Estimates, from a fitted model

Table. ML-estimated bandgap [eV].
Sc₅.₇Ni₀.₃O₃Br₅ | 0.93
hexagonal Zn₀.₈₆Fe₀.₁₄S [P6₃mc] | 2.95
Sn₃KP₃ | 1.43
KV₂I₂.₉₅Br₀.₀₅O₁₃ | 2.28
EuCdGe₀.₈₅Si₀.₁₅S₄ | 2.54
Cr₁.₆Ti₀.₄TeSe₄ | 0.46
InAg₁.₇₅Sb₄.₃₁₂₅As₁.₄₃₇₅Se₁₁ | 1.10
BaZr₀.₈₈Fe₀.₁₂O₃ | 2.98
PbFe₀.₉₂Mn₀.₀₈BO₄ | 2.19
Ti0.4Ge0.6O2 | 3.43
SrRbI₃ | 4.91
NiV2Nb2O11 | 1.91
cubic In₀.₁₄Ga₀.₈₆P [F4̄3m] | 2.25
NaBaPS₄ | 3.86
Sr₀.₂₈Cu₀.₇₂O | 1.10
Ca₅Sn₁.₈Si₀.₂P₆ | 1.14
Ge0.02C0.98 | 4.96
TeAuBr7 | 1.92
CdCl | 3.54
tetragonal Sn₀.₇₃Al₀.₂₇O₂ [P4₂/mnm] | 4.22
CuYSi2S6 | 2.61
Li₆P₀.₆As₀.₄S₅I | 2.93
Nd₂K₂Sb₂Se₉ | 1.41
GaTe₀.₃₈Se₀.₆₂ | 1.77
Na₂MgAl₀.₉₅Ga₀.₀₅F₇ | 10.80
Al0.99Cd0.1Sb0.9Te0.01 | 1.52
Nd4P6H3C3O18 | 5.74
CdLa₂Cs₂Se₅ | 2.80
Er₀.₂Sc₀.₈VO₄ | 3.47
ZnCePS | 1.08
PH4VO3 | 2.65
ZnS₃C | 3.55